Values estimated by a neural network for materials that may not exist (not calculations)

[ML-r2SCAN+rVV10 with HSE06 band edges] potassium fluoride (100) [Fm-3m]/hafnium oxide (10-1) [P2₁/c] stack: valence band discontinuity ΔEv (positive if higher in KF) = -2.82 eV
[ML-r2SCAN+rVV10 with HSE06 band edges] P4/mbm KAlF4(001) on P-3m1 SrMg2N2(10-11): valence band discontinuity ΔEv (positive if higher in KAlF₄) = -6.26 eV